Estimates for ideal, clean interfaces

At the surrogate r2SCAN+rVV10 level, a film of BaTiO3(010) (Amm2) on Sr3Ti2O7(001) (I4/mmm) shows a W_sep of 0.7 J m⁻².
At the surrogate r2SCAN+rVV10 level, a film of PdCoO2(01-12) (R-3m) on BiVO4(001) (Pbcn) (remark: this method failed a lab check: work of separation) shows a W_sep of 1 J m⁻².
According to surrogate r2SCAN+rVV10, a film of ThNi2(10-10) (P6/mmm) on Cu2SnTe3(010) (Imm2) has a W_sep of 1.9 J m⁻².
At the surrogate r2SCAN+rVV10 level, a film of Sr2Ru3O10(10-1) (C2/m) on CrB4(100) (Pnnm) shows a W_sep of 4.4 J m⁻².